Formula & Space group & Case & Method & Remark & Result \\
\hline
amorphous germanium-silicon-tellurium (23 at.% Ge, 27 at.% Si and 50 at.% Te) & - & - & ML-r²SCAN & a learned potential made the glass & static dielectric constant 15.6 \\
Sr2La2GeB2O10 & Pm & - & ML-r²SCAN & without LO-TO splitting & highest optical phonon frequency at Γ 1235 cm-1 \\
C$_{14}$H$_{24}$Cl$_{12}$MnF$_8$Nb$_6$ & Fm$\bar{3}$m, No. 225 & - & ML-r2SCAN+rVV10 and HSE06 & - & static dielectric constant ε$_0$ 4.43 \\
Ti$_3$NbCo intermetallic & C2/m, No. 12 & (010) surface plane & ML-r²SCAN & - & vacuum work function 4.25 eV \\
LuH$_2$ (lutetium hydride) & Fm$\bar{3}$m, No. 225 & (110) surface plane & ML-r²SCAN & - & vacuum work function 2.10 eV \\
Hf$_2$Nb$_4$N$_3$Pt$_3$ & C2/c, No. 15 & - & ML-r²SCAN & - & plasma energy 3.19 eV \\
amorphous Ni73Mg27 oxynitride with 47% N & - & - & ML-r2SCAN+rVV10 & a learned potential made the glass & density ρ 4.93 g cm⁻³ \\
β-Ga$_2$O$_3$/β-AlGaO$_3$ heterojunction, (010) orientation, at the in-plane lattice constant of β-In$_{0.25}$Ga$_{1.75}$O$_3$ & - & - & an ML model of a dielectric-dependent hybrid with spin–orbit coupling & this method failed a lab check & CBO (β-AlGaO$_3$ − β-Ga$_2$O$_3$) 1.02 eV \\
ScRh$_3$/AlN(10$\bar{1}$0) & - & - & ML-r2SCAN with HSE06 band edges & this method failed a lab check & Φ$_{Bn}$ 2.80 eV \\
amorphous aluminum-arsenic-antimony-selenium (21 at.% Al, 9 at.% As, 39 at.% Sb and 31 at.% Se) & - & - & ML-HSE & a learned potential made the glass & predicted E$_g$ (without band tails) 1.73 eV \\
RbKLiBr3 & P213 & - & ML-r2SCAN+rVV10 & - & m$_e$* 0.40 m_0 \\
Mg$_{16}$Sn$_8$Ge$_8$SbP$_{31}$ & P1, No. 1 & - & ML-r2SCANh & - & predicted band gap 2.12 eV \\
Nb$_3$MoIn$_4$ intermetallic & P$\bar{6}$m2, No. 187 & - & ML-r²SCAN & - & bulk modulus K 126 GPa \\
Sc$_4$Pt$_7$Ge$_6$ (scandium platinum germanide) & Im$\bar{3}$m, No. 229 & - & ML-r²SCAN & - & shear modulus G 68 GPa \\
amorphous Zn0.7Y0.3O1.15 on 4H-SiC & - & - & ML-r2SCAN with hybrid band edges & a learned potential made the glass; this method failed a lab check & CBO (Zn$_{0.7}$Y$_{0.3}$O$_{1.15}$ − 4H-SiC) -1.35 eV \\
CsTaWN$_4$ (cesium tantalum tungsten nitride) & P31m, No. 157 & - & ML-r²SCAN & - & direction-averaged coefficient of linear thermal expansion (CLTE) at 300 K 5.3 ppm/°C \\
amorphous tantalum-arsenic-tellurium (14 at.% Ta, 30 at.% As and 56 at.% Te) & - & - & ML-r2SCAN+rVV10 & a learned potential made the glass & energy of formation from the elements -0.07 eV atom⁻¹ \\
Sb(0001) on MgAl2O4(001) (spinel structure) & - & - & ML-r2SCAN+rVV10 & this method failed a lab check & work of separation (WoS) 0.31 J m-2 \\
a-Zr$_{0.6}$La$_{0.4}$O$_{1.8}$/GaN insulator-semiconductor interface & - & - & ML-r2SCAN with hybrid band edges & a learned potential made the glass; this method failed a lab check & CBO (Zr$_{0.6}$La$_{0.4}$O$_{1.8}$ − GaN) 1.61 eV \\
MnSn$_2$O$_3$Br$_2$ & P$\bar{1}$, No. 2 & - & ML-r2SCAN+U+rVV10 & - & shear modulus G 15.5 GPa \\
AgCu$_2$PS$_4$(110)/SrCaSn(001) heterojunction & - & - & ML-r2SCAN+rVV10 with HSE06 band edges & - & VBO (AgCu$_2$PS$_4$ − SrCaSn) -1.66 eV \\
bilayer of YGaI & - & - & ML-r2SCAN+rVV10 & this method failed a lab check & interlayer separation energy 0.236 J m-2 \\
amorphous germanium-antimony-sulfur (52 at.% Ge, 5 at.% Sb and 43 at.% S) & - & - & an ML model of a learned potential & - & density ρ 3.86 g cm⁻³ \\
Al7O3(PO4)5 & C2 & interstitial O, in the growth that favours it most & ML-r2SCAN with HSE06 band edges & further charges may be stable & midgap formation energy 2.70 eV \\